Estimated by a model fitted to DFT

We ran ML-hybrid DFT (HSE06) on the Sn–P complex (Sn(Hf)–P(Hf)) in baddeleyite-type HfO₂ (remark: shallow levels aren't counted) and found that its (3−/5−) CTL above the VBM is 5.42 eV. When the Ta–P complex (Ta(Zr)–P(O)) in monoclinic ZrO₂ is calculated with estimated hybrid DFT (HSE06) (remark: shallow levels aren't counted), the (0/−) CTL above the VBM is 4.76 eV.